{"formula": "MoONH", "sg": "P3m1", "case": "(11-20) surface", "xc": "ML-r2SCAN+rVV10", "IP [eV]": 4.6}
{"formula": "amorphous Ti83La17 oxide", "xc": "ML-r2SCAN+rVV10", "remark": "a learned potential made the glass", "Young's modulus [GPa]": 114}
{"formula": "cubic LaHO (lanthanum oxyhydride)", "sg": "F-43m", "xc": "an ML model of an optimally tuned hybrid", "predicted energy gap [eV]": 5.5}
{"formula": "tetragonal Hg3BeSe4", "sg": "I-42m", "xc": "ML-r2SCAN", "static dielectric constant κ": 22}
{"formula": "monoclinic Zn2BiCl7", "sg": "P21/c", "xc": "ML-HSE06", "predicted energy gap [eV]": 4.8}
{"formula": "Mo2C(101) [Pbcn]/AgScO2(0001) [R-3m]", "xc": "ML-r2SCAN+rVV10 with HSE06 band edges", "remark": "this method failed a lab check", "electron injection barrier [eV]": 1.4}
{"formula": "tetragonal K2SrTa2O7", "sg": "P4/mnc", "xc": "ML-r2SCAN", "hole effective mass [m_e]": 3}
{"formula": "tetragonal La4TiPd5", "sg": "P4/mmm", "xc": "ML-r2SCAN", "bare plasma frequency ωpl [eV]": 4.0}